Machine-learning estimates, not calculations

interface between TiAl(101) and Si-terminated La2SiO5(010) (X1 oxyorthosilicate structure)
functional: ML-r²SCAN+rVV10
remark: this method failed a lab check: a work of adhesion's change between two substrates
work of separation: 1.2 J/m²

hexagonal TaGe2(10-10) grown on cubic LaSb(100)
functional: ML-r²SCAN+rVV10
work of separation: 1.6 J/m²

cubic YAg(110) grown on tetragonal Ni3P(110)
functional: ML-r²SCAN+rVV10
work of separation: 2.9 J/m²

orthorhombic SrNbO3(100) grown on cubic Ti3AlC(110)
functional: ML-r²SCAN+rVV10
work of separation: 2.9 J/m²